Surrogate-model predictions

diamond cubic Si (space group Fd-3m), S on Si's site next to interstitial Li by surrogate HSE (remark: shallow levels aren't counted) -> (+/0) charge transition level above the VBM 1.05 eV
LaAlO3 (space group R-3c), Co migration by the interstitial mechanism, rhombohedral, charge +3 by ML-r²SCAN -> migration barrier 2.65 eV
zinc blende silicon carbide, O_C-Cl_C pair by ML-HSE -> binding energy E_b (positive = bound) for (Cl_C-O_C) (q = +2) from Cl_C (q = +1) + O_C (q = +1) 0.64 eV
CdTe (space group F-43m), P migration by the interstitial mechanism, zinc-blende, charge +3 by ML-HSE -> migration barrier 1 eV
C (space group Fd-3m), Sn on C's site next to interstitial Li by ML-predicted HSE (remark: shallow levels aren't counted) -> (+/0) charge transition level above the VBM 3.89 eV
monoclinic HfO2 (space group P21/c), Re on Hf's site next to interstitial N by ML-predicted HSE -> binding energy E_b (positive = bound) for (Re_Hf-N_i) (q = -3) from Re_Hf (q = 0) + N_i (q = -3) 0.58 eV
α-alumina, O_i-Ta_Al pair by surrogate HSE -> binding energy E_b (positive = bound) for (Ta_Al-O_i) (q = +2) from Ta_Al (q = +2) + O_i (q = 0) 0.36 eV
α-quartz silica, Li_i-C_O pair by ML-estimated HSE -> binding energy E_b (positive = bound) for (C_O-Li_i) (q = +2) from C_O (q = +1) + Li_i (q = +1) -0.46 eV